Estimated by a model fitted to DFT

Task: estimate the ML-predicted r²SCAN+rVV10 result for Ti3SiC2 (0001) (P63/mmc) on top of Sc3InN (100) (Pm-3m).
Answer: ideal work of separation (W_sep) 2.77 J/m^2

Q: What does ML-predicted r²SCAN+rVV10 give for SnTe (110) (Fm-3m) on top of B2O3 (01-11) (P3121)?
A: The ideal work of separation (W_sep) is 0.24 J/m^2.

Task: estimate the ML-predicted r²SCAN+rVV10 result for TbZn (110) (Pm-3m) on top of CuAl (11-2) (C2/m).
Answer: ideal work of separation (W_sep) 2.52 J/m^2

Task: estimate the ML-predicted r²SCAN+rVV10 result for TiRe (110) (Pm-3m) on top of Ni3P (100) (I-4).
Answer: ideal work of separation (W_sep) 4.91 J/m^2